ordered CaZn0.5Mg1.5 (space group Cm) by ML-r²SCAN → interband ε2 at 0.5 eV 94
Mg2Au2Al (space group P4/mbm) by ML-r²SCAN → interband ε2 at 0.5 eV 92
Mg2Au9Be (space group Fm-3) by ML-r²SCAN → interband ε2 at 0.5 eV 129
Cu2TiAl (space group P63/mmc) by ML-r²SCAN → interband ε2 at 0.5 eV 17.3
Y6CdSe5 (space group C2/m) by ML-r²SCAN → interband ε2 at 0.5 eV 34.0
ScMgZrZn (space group P4mm) by ML-r²SCAN → interband ε2 at 0.5 eV 49
ScPd6Al5 (space group R-3m) by ML-r²SCAN → interband ε2 at 0.5 eV 78
YScAl (space group P-62m) by ML-r²SCAN → interband ε2 at 0.5 eV 36.9